According to ML-r²SCAN+rVV10, amorphous As39Ge9Se31Te21 (remark: a learned potential made the glass) has a density of 4.75 g/cm³. According to ML-DFT-r2SCAN, the (02-21) face of BiSbB<sub>3</sub>N<sub>3</sub> in P3, trigonal has an IP of 4.45 eV. According to ML-r²SCAN+rVV10 with HSE06 band edges, the SnSe<sub>2</sub>(0001) [P-3m1]/SrTiO<sub>3</sub>(100) [Pm-3m] interface has a valence band offset (SnSe<sub>2</sub> relative to SrTiO<sub>3</sub>) of 0.17 eV. At the ML-DFT-r2SCAN level, the (10-10) face of TaB<sub>2</sub> (tantalum diboride) in P6/mmm, hexagonal shows a N adsorption energy (r2SCAN) of -1.58 eV. At the ML-DFT-r2SCAN level, a single carbon impurity atom in fcc tantalum metal shows a dissolution energy from the elemental solute of 0.34 eV. At the ML-DFT-r2SCAN level, Pd<sub>2</sub>CaAsP in I4mm, tetragonal shows a plasma frequency of 4.78 eV. According to ML-DFT-r2SCAN, Mn<sub>2</sub>OS in Cmc2<sub>1</sub>, orthorhombic has a clamped-ion dielectric permittivity ε(∞) of 6.00. According to ML-DFT-r2SCAN, a neutral vacant Zr site (VZr) in HfZr<sub>2</sub>Ru<sub>3</sub> intermetallic in P-3m1, trigonal (at the Zr-rich extreme) has a formation energy of 3.95 eV.